Formula  Symmetry  System  Method  Remark  Result
LaAlN$_2$  #156  $\mathrm{V_{N}}$ migration, ion charge: -3, path: the easiest  ML-r²SCAN on a learned potential's paths  -  migration barrier 1.21 eV
cubic VH$_2$(111) contact to orthorhombic CaSc$_2$O$_4$(001), fit 2  -  -  ML-r²SCAN+rVV10 with HSE06 band edges  this method failed a lab check  Schottky barrier to the conduction band 1.73 eV
(101)-oriented CaRh$_2$O$_4$ surface  #62  -  ML-r²SCAN+U  -  ionization energy 4.51 eV
AlHf on amorphous ZrO2  -  -  ML-r2SCAN  a learned potential made the glass; this method failed a lab check  effective work function (EWF) 3.76 eV